* Bi3ScO6 [Cmc21]: ML-r2SCANh (remark: without LO-TO splitting) highest zone-center phonon frequency 666 cm-1